A fitted model's guesses (not first-principles results).

We ran ML-r²SCAN+rVV10 on Cu(001) bonded to rutile-structured TiO2(101) and found that its interfacial spacing d is 1.73 Å.